Values estimated by a neural network (not simulated directly):

Crystal & Symmetry & Method & High-frequency dielectric constant \\
\hline
La$_{3}$ScS$_{6}$ & R$\bar{3}$ & ML-DFT-HSE06 & 5.29 \\
AsO2S2V & Pna21 & ML-HSE06, on the structure from r2SCAN+U & 6.61 \\
yttrium borate & P1 & ML-DFT-HSE06 & 3.11 \\
Bi$_{2}$AlF$_{9}$ & P$\bar{3}$m1 & ML-DFT-HSE06 & 2.49 \\
AgCrHfS$_{4}$ & P2 & ML-DFT-r2SCAN & 8.9 \\
Li7In3Ge7O18F8 & Pm & ML-DFT-HSE06 & 2.95 \\
Ca$_{2}$ZnSiO$_{9}$ & C2 & ML-DFT-HSE06 & 2.78 \\
Na$_{2}$LaNbO$_{5}$ & P4/nmm & ML-DFT-r2SCAN & 3.38 \\
Nb9VO25 & I-4 & ML-DFT-HSE06 & 4.86 \\
K$_{4}$FeTe$_{3}$ & P2$_{1}$3 & ML-r2SCAN and r2SCAN+rVV10 & 4.37 \\
Na2Co2TeO6 & C2/m & ML-DFT-HSE06 & 3.41 \\
CrSnGeO$_{6}$ & P4$_{2}$nm & ML-DFT-HSE06 & 5.26 \\